Estimates for ideal, clean interfaces

film of Cr₃C(001) on Ni₂In₃(101̄0)
functional: ML-estimated r2SCAN+rVV10
work of separation: 3.83 J/m^2

R-3m PdCoO2(01-15) on P42/mnm TiO2(100)
functional: ML-estimated r2SCAN+rVV10
remark: this method failed a lab check: work of separation
work of separation: 1.26 J/m^2

film of TmAu(111) on Rh(111)
functional: ML-estimated r2SCAN+rVV10
work of separation: 3.8 J/m^2

film of Ti₆O(0001) on Hf₃Te₂(001)
functional: ML-estimated r2SCAN+rVV10
work of separation: 2.16 J/m^2

P6322 Ni3N(11-21) on P-3m1 CaMg2N2(0001)
functional: ML-estimated r2SCAN+rVV10
remark: this method failed a lab check: work of separation
work of separation: 1.56 J/m^2

Fm-3m MgO(100) on Fd-3m Ge(111)
functional: ML-estimated r2SCAN+rVV10
work of separation: 0.38 J/m^2

film of MgO(100) on SiS₂(110)
functional: ML-estimated r2SCAN+rVV10
work of separation: 0.21 J/m^2

film of rhombohedral CuAlO₂(011̄2) on CrN(100)
functional: ML-estimated r2SCAN+rVV10
work of separation: 2.69 J/m^2

film of CoGa(110) on MoP(101̄0)
functional: ML-estimated r2SCAN+rVV10
work of separation: 2.68 J/m^2

HfSiO₄(101)–CoAl(110) interface
functional: ML-estimated r2SCAN+rVV10
remark: this method failed a lab check: a work of adhesion's change between two substrates
work of separation: 1.28 J/m^2

film of Mg(101̄0) on TiSi₂(010) (Cmcm)
functional: ML-estimated r2SCAN+rVV10
work of separation: 1.94 J/m^2

film of MgS(100) on SnSb₂Te₄(0001)
functional: ML-estimated r2SCAN+rVV10
work of separation: 0.31 J/m^2